formula & space group & system & theory & remark & result \\
\hline
amorphous Zr$_{26.6}$Lu$_{4.4}$Ti$_{3.1}$O$_{65.9}$ & - & - & ML-r²SCAN & a learned potential made the glass & zero-frequency dielectric constant 22.8 \\
calcium titanate/BaGe$_{0.75}$Ti$_{0.25}$O$_{3}$ heterojunction (substrate: BaSn$_{0.25}$Ti$_{0.75}$O$_{3}$(001)) & - & - & an ML model of a dielectric-dependent hybrid+SOC & this method failed a lab check & valence band offset ΔE$_{v}$ (positive if lower in BaTi$_{0.25}$Ge$_{0.75}$O$_{3}$) 0.00 eV \\
Zr$_{5}$C$_{2}$N$_{4}$ & P6$_{3}$cm & - & ML-HSE & - & predicted bandgap energy 0.00 eV \\
GdAl$_{2}$ZnPd$_{2}$ & P6/mmm & - & ML-r²SCAN & - & heat of formation -0.74 eV per atom \\
InGa$_{2}$N$_{3}$ & Cc & - & ML-r²SCAN & - & ε$_{∞}$ (r2SCAN) 6.42 \\
Pb$_{0.5}$Ba$_{0.5}$TiO$_{3}$/Ba$_{0.5}$Sr$_{0.5}$Hf$_{0.25}$Ti$_{0.75}$O$_{3}$ heterojunction (substrate: CaZrO$_{3}$(001)) & - & - & an ML model of a dielectric-dependent hybrid+SOC & this method failed a lab check & valence band offset ΔE$_{v}$ (positive if lower in Ba$_{0.5}$Sr$_{0.5}$Hf$_{0.25}$Ti$_{0.75}$O$_{3}$) 0.78 eV \\
InAl3N4 & P3m1 & N vacancy & ML-DD-RSH-CAM & further charges may be stable & ε(0/+) − E$_{v}$ 3.42 eV \\
Zr$_{4}$GeN & Imma & - & ML-r²SCAN & - & electron-phonon resistivity at 300 K 57 micro-ohm cm \\
tetragonal molybdenum dioxide (100)/bcc chromium(111) stack & - & - & ML-r²SCAN+rVV10 & this method failed a lab check & interfacial work of separation 2.91 J/m² \\
YCo$_{3}$Si$_{2}$ & Imma & - & ML-r²SCAN & - & electron-phonon resistivity at 300 K 15.5 micro-ohm cm \\
SrCdMnS$_{3}$ & P2$_{1}$2$_{1}$2$_{1}$ & - & ML-r²SCAN & - & hole effective mass m$_{p}$* 4.1 m_0 \\
Na$_{3}$O$_{2}$H & Immm & - & ML-r²SCAN+rVV10 & - & electron effective mass m* 0.46 m_0 \\
Cs$_{3}$Al$_{2}$Br$_{9}$ & R$\bar{3}$c & (01$\bar{1}$2)-oriented surface, from the bulk band edges & ML-HSE & - & E$_{vac}$ − E$_{VBM}$ 7.19 eV \\
Fr$_{2}$CdSe$_{2}$ & Ibam & - & ML-r²SCAN+rVV10 & - & electron effective mass m* 0.225 m_0 \\
Sr$_{4}$PtO & P2$_{1}$/m & - & ML-HSE & - & predicted bandgap energy 0.00 eV \\
Ge$_{2}$TeS$_{3}$ & C2 & (11$\bar{1}$)-oriented surface & ML-r²SCAN+rVV10 & - & surface energy σ 0.50 J/m² \\